- SSe₂TeZn₄ (I4̄2m, #121): ML-r2SCAN+rVV10 and r2SCAN hydrostatic d coefficient magnitude 0.05 pC/N
- BiBr₆KMg (C2, #5): ML-r2SCAN+rVV10 estimated minimum direct energy gap 3.83 eV
- Al₄BaCoO₆Se₂ (C2, #5): ML-r2SCAN+U and HSE06 electronic contribution to the polarizability 24.9 Å³ per formula unit
- Ba₂O₆PbTc (Fm3̄m, #225): ML-r2SCAN shifted to the HSE06 gap ideal solar cell efficiency for a 0.5 μm thick absorber with direct absorption only 8.8 %
- CrMoO₆Sn (P4₂nm, #102): ML-r2SCAN+U mean atomic volume 11.0 A^3/atom
- AlZr₂ (I4/mmm, #139): ML-r2SCAN meta-GGA unscreened Drude plasma frequency ħω_p 4.24 eV
- AlNiSc (C2/m, #12): ML-r2SCAN meta-GGA ε2^inter(3 eV) 12.4
- Mg₄NiRhZn₄ (P3m1, #156): ML-r2SCAN meta-GGA Fermi-level density of states 0.371 per eV per atom